Estimates, from a fitted model

For each compound: ML-estimated work function [eV]; ML-estimated thermal conductivity [W/(m K)]; ML-estimated Debye temperature [K]; ML-estimated heat of formation [eV/atom]
ZrIn₃Cu, 4.21 25.0 262 -0.31
YS₃, 5.09 4.08 296 -1.6
Ge2Rh, 4.67 15.2 340 -0.41
CuBi(TaSe3)2, 5.17 1.14 183 -0.65
CaGe₁.₆Si₀.₄, 3.75 4.94 332 -0.47
Sc₂Te₂S, 4.71 2.00 261 -1.6
La₀.₉₂Gd₀.₀₈B₅.₈₆, 2.83 72 699 -0.54
V₃NiS₆, 5.39 2.47 371 -1.0
ErAl₃C₃, 3.15 9.8 668 -0.50
SmGa₅.₇₀₄Cu₀.₄₉₆, 4.09 20.9 292 -0.37
Ba₃TaCoB₄, 2.54 2.94 244 -0.28
LiBa₂Al(CN₂)₄ (C2/c, monoclinic), 4.28 2.47 351 -0.73
LiNiAs, 3.53 12.1 307 -0.52
SnTe2, 5.13 1.66 153 -0.21
Be0.8Te0.2 (P63/mmc), 4.76 33.3 552 -0.07
LiEuAl₃Si₂Ge, 3.73 4.82 360 -0.41